# Approximate values from a learned model for known or invented materials (not calculations)

[ML-r2SCAN] In2MoTeO8 [Cmmm], neutral O vacancy, O-rich: formation energy E_f = 2.68 eV
[ML-r2SCAN] Cd2CoGeS4 [P1], neutral Cd vacancy, Cd-rich: formation energy E_f = 1.67 eV
[ML-r²SCAN+rVV10] NbKSe4 [C2/c], neutral vacant K site, K-rich: formation energy E_f = 3.65 eV
[ML-r2SCAN] Sn3Pd2 [Cmce], neutral vacant Pd site, Pd-rich: formation energy E_f = 1.45 eV
[ML-r2SCAN] LiMnPO4 (lithium manganese phosphate) [Cmcm], neutral vacant O site, O-rich: formation energy E_f = 4.83 eV
[ML-r2SCAN] Al7Au3Yb [R-3c], neutral vacant Yb site, Yb-rich: formation energy E_f = 3.31 eV
[ML-r2SCAN] BeHgS2 [I-42d], neutral vacant S site, S-rich: formation energy E_f = 2.14 eV
[ML-r2SCAN] V6Sr2O13 [P3m1], neutral vacant O site, O-rich: formation energy E_f = 4.09 eV
[ML-r2SCAN] Bi2S3O9 [P2_1/c], neutral vacant O site, O-rich: formation energy E_f = 2.82 eV
[ML-r2SCAN] Nb2V3C2 [C2/m], neutral C vacancy, C-rich: formation energy E_f = 2.84 eV
[ML-r2SCAN] ZrHf2N4 [C2/m], neutral vacant N site, N-rich: formation energy E_f = 3.15 eV
[ML-r2SCAN] Nb5Hf11N16 [I4mm], neutral vacant N site, N-rich: formation energy E_f = 0.95 eV
[ML-r2SCAN] Ni3MgO6 [I-42m], neutral vacant O site, O-rich: formation energy E_f = 1.47 eV
[ML-r²SCAN+U] Mn4Mg3NaHSi8O23 [P1], neutral vacant Si site, Si-rich: formation energy E_f = 4.15 eV
[ML-r2SCAN] InV4SiC2 [P-6m2], neutral vacant C site, C-rich: formation energy E_f = 2.04 eV
[ML-r²SCAN+U] Mo3ScYO12 [C2/c], neutral vacant O site, O-rich: formation energy E_f = 4.55 eV
[ML-r2SCAN] TaNi [P4/nmm], neutral Ni vacancy, Ni-rich: formation energy E_f = 2.12 eV
[ML-r2SCAN] Ba8Bi3AsSe2 [P1], neutral Se vacancy, Se-rich: formation energy E_f = 4.87 eV
[ML-r2SCAN] Cu6La2Sr4O13 [Fmmm], neutral vacant Cu site, Cu-rich: formation energy E_f = 1.62 eV
[ML-r²SCAN+U] TiFeMo2O6 [R-3m], neutral vacant O site, O-rich: formation energy E_f = 5.16 eV
[ML-r2SCAN] In3IrSc4 [Im-3m], neutral vacant Ir site, Ir-rich: formation energy E_f = 2.65 eV
[ML-r2SCAN] Sc2CuAgO4 [P-6m2], neutral vacant O site, O-rich: formation energy E_f = 4.98 eV
[ML-r2SCAN] Ir5TiTm2B2 [P4/mbm], neutral vacant Ir site, Ir-rich: formation energy E_f = 2.17 eV
[ML-r2SCAN] ZrHf3Sr4O12 [P-1], neutral vacant O site, O-rich: formation energy E_f = 7.17 eV